Learned estimates of DFT results for real and hypothetical materials (not simulated directly):

ML-optB86b-vdW predicts that K$_{4}$Rb$_{2}$GeP$_{2}$Pt$_{6}$ (space group R3m) has a predicted energy band gap of 0.00 eV.